ordered Hg0.5Zn0.5S(010) surface (space group Cm), from the bulk band edges
functional: ML-r²SCAN
E_vac − E_VBM: 5.94 eV

barium strontium lead telluride (BaSr2PbTe4) (space group P-1), (1-11) slab
functional: ML-r²SCAN
surface energy per unit area: 0.30 J/m^2

calcium magnesium zinc antimonide (Ca2Mg5Zn5Sb8) (space group P-1)
functional: ML-r2SCAN+rVV10
remark: without LO-TO splitting
highest Γ-point phonon frequency: 268 1/cm

Cs4K8Os3O12 (space group C2/m)
functional: ML-G0W0 with spin-orbit coupling
predicted bandgap energy: 2.24 eV

B5Sb2As3(011) surface (space group Amm2)
functional: ML-r²SCAN
surface energy per unit area: 1.22 J/m^2

cesium vanadium selenide (Cs5V2Se6) (space group P1), (011) slab
functional: ML-r2SCAN+rVV10
E_vac − E_VBM: 2.42 eV

Co3Si2 (space group I41/amd), (112) surface
functional: ML-r²SCAN
adsorption energy E_ads of H at the r2SCAN level: -0.66 eV

indium boride (InB7) (space group Imma), (011) slab, from the bulk band edges
functional: ML-r²SCAN
E_vac − E_VBM: 5.22 eV

strontium uranium oxide (SrUO4) (space group R-3m)
functional: ML-r2SCAN0
predicted bandgap energy: 4.79 eV

RuPtAuIn (space group C2/m)
functional: ML-r²SCAN
plasma frequency ω_p: 4.19 eV

thallium niobium sulfide (TlNb5S8) (space group C2/m)
functional: ML-r²SCAN
enthalpy of formation: -1.21 eV/atom

film of Mo(110) [Im-3m] on Pb2O3(10-1) [P21/c]
functional: ML-r2SCAN+rVV10 with HSE06 band edges
remark: this method failed a lab check
E_c − E_F at the interface: 0.31 eV